We used a machine-learned model to estimate what the named method would give for every value below; these are not calculations or measurements. Some random noise has been added.

According to ML-estimated DFT-HSE06, the pairing energy (positive = bound) for neutral defects for the (Taᵢ–Cu_Ga) defect complex in 3C-gallium(III) phosphide equals 3.0 eV.
Turning to Br on C's site next to interstitial H in 4H-SiC (P63mc), the ML-estimated DFT-HSE06 binding energy Eb for neutral pair from neutral constituents (positive means attraction) amounts to 1.01 eV.
When a pair made of a substitutional S impurity and a Zn interstitial defect in cubic diamond (carbon) is treated with ML-estimated DFT-HSE06, the complex binding energy for neutral pair from neutral constituents (energy cost of separating the pair) is about 1.37 eV.
The entry for palladium at the silicon position next to a nitrogen interstitial in 4H-SiC (P63mc) records the ML-estimated DFT-HSE06 E_b for neutral pair from neutral constituents (isolated defects minus complex) as about 1.8 eV.
Going by ML-estimated DFT-HSE06, the pairing energy for neutral pair from neutral constituents (energy cost of separating the pair) for a cobalt dopant on a boron site next to a bismuth dopant on a boron site in cubic boron monoarsenide should be about 1.10 eV.
With exchange and correlation described by ML-estimated DFT-HSE06, the pairing energy for neutral defects (positive if bound) for a complex of a Mo interstitial defect and an Au interstitial defect (Mo_i–Au_i) in C-type Y2O3 is 3.3 eV.
[ML-estimated DFT-HSE06] The binding energy of the complex (positive = bound) for neutral pair from neutral constituents for the Ti–Pt complex (Ti_i–Pt_i) in alpha-gallium nitride is about 2.0 eV.
Method: ML-estimated DFT-HSE06; property: association energy (energy cost of separating the pair) for neutral pair from neutral constituents; structure: the tungsten-zirconium pair (W_i–Zr_i) in cubic In2O3; value: -0.1 eV.
